Estimates, from a fitted model

For each compound: ML-estimated bulk modulus [GPa]; ML-estimated Debye θ [K]; ML-estimated hardness [gigapascals]; ML-estimated melting temperature [K]; ML-estimated shear modulus [gigapascals]
Ba8Mg6Ge3As4S14: 44.8 278 3.63 1584 27.0
La2Zn3P4: 72 328 4.25 1574 42.4
Sr<sub>2</sub>SO<sub>4</sub>: 63 356 3.53 1495 30.9
SrZr<sub>3</sub>V<sub>2</sub>SnO<sub>14</sub>: 96 416 7.5 1716 42.9
Ni<sub>2</sub>Mo<sub>3</sub>C<sub>0.2</sub>N<sub>0.8</sub>: 341 519 12.2 1756 140
Zn<sub>0.8</sub>Mg<sub>0.2</sub>CuP: 92 336 4.31 1279 45.6
LaFe<sub>4</sub>Sb<sub>9</sub>Sn<sub>3</sub>: 88 293 4.17 1195 53
CsSi<sub>6</sub>Sb<sub>6</sub>S<sub>18</sub>: 21.5 217 1.35 870 12.5
Al<sub>4</sub>In<sub>2</sub>Te<sub>7</sub>Se<sub>2</sub>: 28.8 192 2.28 1125 15.3
Hf3TaFe7.6Mn0.4: 187 371 10.7 1958 88
Tb<sub>4</sub>Co<sub>7</sub>Ge<sub>6</sub>: 126 384 6.9 1715 72
MnAlCrCu: 117 403 4.81 1411 65
VNO: 119 542 9.4 1419 62
Ba<sub>0.92</sub>Ni<sub>4</sub>Sb<sub>1.68</sub>Sn<sub>10.32</sub>: 80 248 4.24 1041 38.8
NiO2: 75 472 10.9 1279 55
Zn0.7Fe0.3O: 150 439 5.1 1702 50